These notes report only estimates from a machine-learned model of what the named methods would give, not calculations or measurements. Some random noise has been added.

Applied to the Sc-H pair (Sc$_{\mathrm{i}}$–H$_{\mathrm{As}}$) in zinc-blende AlAs (F-43m, #216), estimated HSE06 gives the E$_b$ (neutral defects, positive means attraction) as about 2.3 eV.
In this work, the E_b (energy cost of separating the pair) for neutral defects for Hf_i-Cu_i in silicon (Si) at the estimated HSE06 level is 1.1 eV.
For the Zn_i defect placed at the CoSi-on-Ge(111) interface (remark: an idealized interface), the best-site segregation energy (interface minus semiconductor interior) expected from estimated r2SCAN is about -2.1 eV.
We consider ThO2(110) (fluorite structure) covered first with 6.0 O atoms per square nanometre and then with TiN(001) (remark: this method failed a lab check: a work of adhesion's change between two substrates), for which the estimated r2SCAN+rVV10 relaxed film-substrate work of separation is 1.54 J m⁻².
The value we adopt for the estimated r2SCAN+rVV10 work of adhesion (energy per area to part the interface into relaxed surfaces, leaving the impurity where the energy is lower) of Cu(111) deposited over 3.1e14 S atoms per square centimetre on LaGaO3(100) (orthorhombic perovskite structure) (remark: this method failed a lab check: a work of adhesion's change between two substrates) is 1.0 J m⁻².
Method: estimated HSE06; property: binding energy (positive if they attract) (between neutral defects); structure: the complex formed by a platinum-for-copper substitution and a silicon-for-oxygen substitution in Cu2O (No. 224); value: 1.5 eV.
According to estimated r2SCAN, the relaxed separation work (lower of the values for leaving the impurity on the film or on the substrate) for NiAl(110)/B-ended ZrB2(0001) (aluminium diboride structure) with 5.8 atoms/nm² of B between film and substrate (remark: not checked against measurements) equals about 1.76 J m⁻².
The estimated HSE06 prediction for the binding energy (neutral defects, positive means attraction) of oxygen-site arsenic next to titanium-site rhenium (As_O–Re_Ti) in antiferrodistortive O3SrTi is 1.5 eV.
Estimated r2SCAN dopant segregation energy for an interface between LaGe and Si(100) containing S substituting for Si (remark: an idealized interface): -2.92 eV.
For a system consisting of the Sn(100)-on-OsB2(210) (ruthenium diboride structure) interface carrying 0.83 ML of O (remark: this method has passed no lab check, and failed one on pairs that react), the estimated r2SCAN+rVV10 relaxed work of separation (impurity left on the energetically preferred surface) is 1.7 J m⁻².
The entry for the Au(111)/YVO4(100) (zircon structure) boundary decorated with an amount of Cl equivalent to 0.33 ML (remark: this method failed a lab check: a work of adhesion's change between two substrates) records the estimated r2SCAN+rVV10 relaxed separation work (lower of the values for leaving the impurity on the film or on the substrate) as about 0.4 J m⁻².
Going by estimated HSE06, the binding energy (neutral defects, energy released on pairing) for a nearest-neighbor Cd_C–Fe_i pair in cubic diamond (C) should be 5.7 eV.
Property: interfacial segregation energy; system: the Zn_Si substitutional defect located at the SiGe(100)/Na (bcc) boundary (remark: an idealized interface); estimated r2SCAN value: about -0.8 eV.
Question: For vanadium at an interstitial site bound to a vacancy with three Te on neighbouring lattice sites in silicon-I, what is the sequential binding energy (energy with which the preformed neutral cluster holds one further neutral interstitial) in estimated HSE06? Answer: 1.4 eV.
For W at an interstitial site at the buried interface of Rh2Ge-covered Si(100) (remark: an idealized interface), estimated r2SCAN gives the segregation energy (final minus initial energy as the dopant leaves the semiconductor interior for the best interface site) as about -2.3 eV.
The predicted interfacial dopant segregation energy for an interface between Ni2Si and SiGe(110) containing substitutional Mg on the Si site (remark: an idealized interface), using estimated r2SCAN, is about -2.2 eV.
